Estimates for ideal, clean interfaces

ML-estimated r2SCAN+rVV10 run on Fm-3m Th(110) on Pn-3m Cu2O(110) (remark: this method failed a lab check: work of separation) finished: work of separation (WoS) = 3.63 J m⁻²
ML-estimated r2SCAN+rVV10 run on P63/mmc Ti(10-10) on Pm-3m LuMg(111) finished: work of separation (WoS) = 3.14 J m⁻²
ML-estimated r2SCAN+rVV10 run on HfS2(0001) on an AlPO4(0001) substrate finished: work of separation (WoS) = 0.2 J m⁻²
ML-estimated r2SCAN+rVV10 run on I4/mmm WSi2(110) on I4/mmm Cs2HgO2(110) (remark: this method failed a lab check: work of separation) finished: work of separation (WoS) = 1.43 J m⁻²